A fitted model's guesses for known or invented materials (not simulated directly):

Task: estimate the ML-r2SCAN+rVV10 shifted to the HSE06 gap result for NbOF3 (niobium oxide trifluoride) (Cm, #8).
Answer: V_d 31.3

Q: What does ML-r2SCAN+U shifted to the HSE06 gap give for MgSb2O6Te (C2/c)?
A: The V_d is 17.4.

Q: What does ML-r2SCAN+rVV10 with independent particles and HSE06's gap give for Be1 Li2 S4 Si1 (Pc, #7)?
A: The V_d is 27.6.

Q: What does ML-r2SCAN shifted to the HSE06 gap give for Mg5PdRhO10 (P-31m)?
A: The V_d is 7.9.

Task: estimate the ML-r2SCAN+rVV10 shifted to the HSE06 gap result for C4H10N8O6Sr (P-1, #2).
Answer: V_d 11.3

Q: What does ML-r2SCAN shifted to the HSE06 gap give for KGdMo2O8 (potassium gadolinium double molybdate) (P2/c, #13)?
A: The V_d is 28.1.

Q: What does ML-r2SCAN+U shifted to the HSE06 gap give for Mn2 O5 Si1 (Pnnm, #58)?
A: The V_d is 14.2.

Q: What does ML-r2SCAN+rVV10 shifted to the HSE06 gap give for Br2 I4 K2 Pa1 (R3, #146)?
A: The V_d is 30.4.

Q: What does ML-r2SCAN+U shifted to the HSE06 gap give for Ca1 Cr1 F10 Ni2 O2 (P2_1, #4)?
A: The V_d is 7.6.

Q: What does ML-r2SCAN shifted to the HSE06 gap give for F8 Hg1 Pb1 Rb2 (C2/m, #12)?
A: The V_d is 40.3.

Q: What does ML-r2SCAN shifted to the HSE06 gap give for Ga1 H4 Tl1 (P3m1, #156)?
A: The V_d is 15.5.

Task: estimate the ML-r2SCAN shifted to the HSE06 gap result for Na3ZrMoS9O5 (P-1).
Answer: V_d 8.3

Task: estimate the ML-r2SCAN shifted to the HSE06 gap result for B1 Fe1 O5 Sn1 (Immm, #71).
Answer: V_d 22.0

Task: estimate the ML-r2SCAN+U+rVV10 shifted to the HSE06 gap result for Hf1 Mo1 O4 (P2_1/c, #14).
Answer: V_d 12.1

Task: estimate the ML-r2SCAN shifted to the HSE06 gap result for Ca1 F6 Li1 Rh1 (P-31c, #163).
Answer: V_d 56.4

Q: What does ML-r2SCAN shifted to the HSE06 gap give for Br1 N3 Sr1 (P2_1/m, #11)?
A: The V_d is 29.2.

Q: What does ML-r2SCAN+rVV10 shifted to the HSE06 gap give for C7H3OClF2 (Pmn2_1, #31)?
A: The V_d is 20.5.

Task: estimate the ML-r2SCAN shifted to the HSE06 gap result for CaAl2O4 (calcium monoaluminate) (Cm, #8).
Answer: V_d 60.5

Q: What does ML-r2SCAN+U shifted to the HSE06 gap give for Cd4 Co5 O18 Te3 (C2/c, #15)?
A: The V_d is 21.8.

Q: What does ML-r2SCAN+U+rVV10 shifted to the HSE06 gap give for C7H9CaNpO7 (P-1, #2)?
A: The V_d is 35.3.

Task: estimate the ML-r2SCAN+rVV10 shifted to the HSE06 gap result for H11C6SeIN2 (P-1).
Answer: V_d 15.8

Task: estimate the ML-r2SCAN shifted to the HSE06 gap result for Hf1 Li6 N6 Si2 (P-1, #2).
Answer: V_d 27.4

Q: What does ML-r2SCAN+rVV10 shifted to the HSE06 gap give for Br2 In2 O3 Te1 (Cmcm, #63)?
A: The V_d is 16.6.

Task: estimate the ML-r2SCAN+U shifted to the HSE06 gap result for Cl6 Mn1 Sb1 Tl1 (P312, #149).
Answer: V_d 16.3

Task: estimate the ML-r2SCAN shifted to the HSE06 gap result for F6 Mg1 Sn1 (P-1, #2).
Answer: V_d 93

Q: What does ML-r2SCAN shifted to the HSE06 gap give for Mg1 O8 Pa2 Se1 (I-4m2, #119)?
A: The V_d is 23.5.

Task: estimate the ML-r2SCAN+rVV10 shifted to the HSE06 gap result for CsCrV2SeS6 (P-1).
Answer: V_d 6.19

Q: What does ML-r2SCAN shifted to the HSE06 gap give for Cr2 H15 Rb6 Y1 (Cmm2, #35)?
A: The V_d is 28.7.

Task: estimate the ML-r2SCAN+rVV10 shifted to the HSE06 gap result for Br1 F1 Fr2 (R-3, #148).
Answer: V_d 41.6

Q: What does ML-r2SCAN+rVV10 shifted to the HSE06 gap give for Rb2CaGeI4Br2 (Cm)?
A: The V_d is 9.7.

Q: What does ML-r2SCAN shifted to the HSE06 gap give for SrMgF4 (strontium magnesium tetrafluoride) (Cmc2_1, #36)?
A: The V_d is 110.

Q: What does ML-r2SCAN shifted to the HSE06 gap give for PbBi2CdO6 (R3)?
A: The V_d is 12.2.